| crystal | symmetry | system | functional | remark | result |
|---|---|---|---|---|---|
| Hf₆FeMg₂ intermetallic | P6̄2m, #189 | - | ML-r²SCAN | - | shear modulus G 43.5 GPa |
| amorphous Zn57Al22In21 oxide | - | - | ML-r²SCAN | a learned potential made the glass | εs 12.3 |
| YGeO₃Cl | C2/m, #12 | (100)-oriented surface, from the bulk band edges | ML-HSE | - | ionisation energy 9.07 eV |
| Tc₂Ti intermetallic | I4/mmm, #139 | (110)-oriented surface | ML-r²SCAN | - | work function φ 4.58 eV |
| SiSbTeSe glass (atomic ratio Si:Sb:Te:Se = 9:16:31:44) | - | - | ML-r2SCAN+D3 | a learned potential made the glass | E_form -0.12 eV per atom |
| SiO2 | P3221 | As on Si's site | ML-r2SCAN with HSE06 band edges | further charges may be stable | trap level Et − Ev (+/0) 4.30 eV |
| amorphous Si64Al21B15 oxynitride with 30% N | - | - | ML-r2SCAN with HSE06's shift | a learned potential made the glass; this method failed a lab check | predicted Tauc gap 5.58 eV |
| ScCu₂Ga/AlN(0001) contact | - | - | ML-r²SCAN | - | specific interface energy γi 1.29 J/m² |